Crystal & Functional & Remark & Formation energy [eV/atom] \\
\hline
a-Ge$_{0.19}$Te$_{0.48}$Se$_{0.33}$ & ML-r²SCAN+rVV10 & a learned potential made the glass & -0.03 \\
amorphous Se70Al22K8 oxide & ML-r²SCAN+rVV10 & a learned potential made the glass & -1.54 \\
a-In$_{0.5}$Ga$_{0.36}$Hf$_{0.14}$O$_{1.57}$ & ML-r²SCAN+rVV10 & a learned potential made the glass & -2.16 \\
amorphous Si7Se93 & ML-r²SCAN+rVV10 & a learned potential made the glass & -0.01 \\